# Learned estimates of DFT results for possibly hypothetical materials

At the ML-DFT-HSE06 level, RuTlKBr₆ [P3̄1c, no. 163] shows an estimated band gap of 1.36 eV.